Mg3V2O8 (magnesium orthovanadate) (Cmce), Ag substituting for Mg / an ML model of the study of a defect (r2SCAN, against HSE06's band edges) (remark: further charges may be stable) / formation energy of the defect with the Fermi level at mid-gap, under growth conditions that favour it: 1.38 eV
KSn (I4_1/acd), Fe substituting for K, growth conditions giving the lowest defect formation energy / ML-r2SCAN with HSE06 band edges (remark: further charges may be stable) / formation energy with the Fermi level at midgap: 2.21 eV
SrZrSi (021) (Cmcm) / ML-GGA-PBEsol / electron work function: 2.92 eV
amorphous Si39Al32Ni22Zr7 oxide / ML-r2SCAN meta-GGA (remark: a learned potential made the glass) / static relative permittivity ε_r: 7.29
MoAl5 in contact with β-Ga2O3 (100) / ML-r2SCAN with HSE06 band edges (remark: this method failed a lab check) / Schottky barrier Φ_n: -0.04 eV
Imma BaAg2(121) on P-3m1 PtSe2(0001) / ML-r2SCAN+rVV10 (remark: this method failed a lab check) / work of separation: 1.09 J/m²
O-doped Ni at 500 K / ML-r2SCAN meta-GGA / Gibbs energy of GB segregation: -1.32 eV
amorphous Hf60Si40 oxynitride with 37% N / ML-r2SCAN meta-GGA (remark: a learned potential made the glass) / static relative permittivity ε_r: 15.2
non-crystalline AlYTaOx (Al:Y:Ta = 47:28:25) / ML-r2SCAN with HSE06's shift (remark: a learned potential made the glass; this method failed a lab check) / estimated Tauc optical gap: 5.14 eV
bcc Cs (110) deposited on trigonal Si3N4 (10-10) / ML-r2SCAN+rVV10 with HSE06 band edges (remark: this method failed a lab check) / Schottky barrier Φ_n: 3.34 eV
Ca3MgZn8O12 (Amm2), Ca interstitial, growth conditions giving the lowest defect formation energy / ML-r2SCAN with HSE06 band edges (remark: further charges may be stable) / formation energy with the Fermi level at midgap: 1.56 eV
Mg8Zn8CdHg3S20 (P1) / ML-HSE06 hybrid DFT / ion-clamped dielectric constant: 4.80
Im-3m Na(110) on Pm-3m TmIn3(110) / ML-r2SCAN+rVV10 (remark: this method failed a lab check) / work of separation: 1.09 J/m²
In3GaO6 (Ia-3), Sn substituting for In, growth conditions giving the lowest defect formation energy / ML-r2SCAN with HSE06 band edges (remark: further charges may be stable) / formation energy with the Fermi level at midgap: -1.55 eV
amorphous Ge1O1.45N0.36 on monolayer WSe2 / ML-r2SCAN with hybrid band edges (remark: a learned potential made the glass; this method failed a lab check) / conduction-edge offset (Ge1O1.45N0.36 relative to WSe2): -0.26 eV
Sc9V5Cr10 (P-4m2) / ML-r2SCAN meta-GGA / plasma energy ħω_p: 1.83 eV
Nb4WSe10 (R3m) / ML-r2SCAN+rVV10 / modulus of rigidity: 28.8 GPa
LaY3AlZnAg (R3) / ML-r2SCAN meta-GGA / plasma energy ħω_p: 2.14 eV
Ag3CaNi (Pm-3) / ML-r2SCAN meta-GGA / formation energy per atom: -0.05 eV per atom
cubic titanium pyrophosphate (Pa-3) / ML-r2SCAN meta-GGA / modulus of rigidity: 59 GPa
Nd2W2O9 (P21/c) / ML-r2SCAN meta-GGA (remark: 4f levels left out) / estimated band gap: 3.61 eV
LaPtSi (P6_3/mmc), neutral vacant La site, lanthanum chemical potential at its upper limit / ML-r2SCAN meta-GGA / formation energy: 4.71 eV
AlN (P63mc), (10-10) surface, from the bulk band edges / ML-r2SCAN meta-GGA / valence band maximum below the vacuum level: 6.21 eV
CaAs2S2F4 (I4/mmm) / ML-PBEsol+U / ε(0): 48.6